Values estimated by a neural network for known or invented materials.

compound, space group, functional, elastic constant (C44) [GPa]
orthorhombic Na6Ni3Au2CO12, "Immm, No. 71", ML-r2SCAN+U, 23.0
tetragonal MnPd5Ag2, "I4/mmm, No. 139", ML-DFT-r2SCAN, 76.5
tetragonal Ca6FeCr5O24, "I-4m2, No. 119", ML-r2SCAN+U, 25.5
rhombohedral NiCr3(SeO4)6, "R3, No. 146", ML-r2SCAN+U, 34.3
orthorhombic Gd(SO4)F (gadolinium fluoride sulfate), "Pnma, No. 62", ML-DFT-r2SCAN, 32.2
rhombohedral Y4AgBiSe8, "R3m, No. 160", ML-r2SCAN+rVV10, 14.3
monoclinic CaAl4Mo3Rh6, "C2, No. 5", ML-DFT-r2SCAN, 78.1
Ga5Rh6In, Immm, ML-DFT-r2SCAN, 75.9
monoclinic Ba2Au2In, "C2/c, No. 15", ML-DFT-r2SCAN, 14.9
ZrTi2Au2, P4/mbm, ML-DFT-r2SCAN, 58.7
orthorhombic Sc4LiGa3, "Pmmm, No. 47", ML-DFT-r2SCAN, 72.0
tetragonal SrPdZrSb2, "I4mm, No. 107", ML-DFT-r2SCAN, 14.3
tetragonal Ca5La3Er2Mg10Pd3Rh2, "P4/mmm, No. 123", ML-DFT-r2SCAN, 23.3
tetragonal MgZn4Al2, "I4/mmm, No. 139", ML-DFT-r2SCAN, 27.9
tetragonal GaRu2Au, "P4/mmm, No. 123", ML-DFT-r2SCAN, 115.7
AlGa12B7As17P3, F-43m, ML-r2SCAN+rVV10 and r2SCAN, 80.9
orthorhombic SrIn4O7, "Pmn21, No. 31", ML-DFT-r2SCAN, 19.5
orthorhombic Y2HfNbAl4, "Amm2, No. 38", ML-DFT-r2SCAN, 56.4
tetragonal Y3Zr9Co4Hg2, "P-42m, No. 111", ML-DFT-r2SCAN, 33.5
tetragonal Mg42TlCd7In6Ag8, "P4/nmm, No. 129", ML-DFT-r2SCAN, 27.7
triclinic K3Rb4NbV2O20, "P-1, No. 2", ML-DFT-r2SCAN, 14.3
trigonal Co2HfSnO6, "P-31c, No. 163", ML-r2SCAN+U, 82.2
La8Mg8C, P3m1, ML-DFT-r2SCAN, 17.2
NaUCl6, R3, ML-r2SCAN+rVV10, 9.3
hexagonal YPdPt6Al4, "P-6m2, No. 187", ML-DFT-r2SCAN, 61.0
orthorhombic LaInSe3, "Pnma, No. 62", ML-DFT-r2SCAN, 33.7
hexagonal Cr6Ga6Si4RuRh, "P-62m, No. 189", ML-DFT-r2SCAN, 80.1
tetragonal Ra2MnSi2O7, "P-421m, No. 113", ML-r2SCAN+U and HSE06, 34.7
cubic Nb6RuPt, "Pm-3, No. 200", ML-DFT-r2SCAN, 73.4
tetragonal CaYGa2, "P4/mmm, No. 123", ML-DFT-r2SCAN, 52.5
Fe4Ge3F24, R-3, ML-r2SCAN+U, 48.7
rhombohedral Sr8PuBi5As2, "R-3m, No. 166", ML-r2SCAN+rVV10, 21.4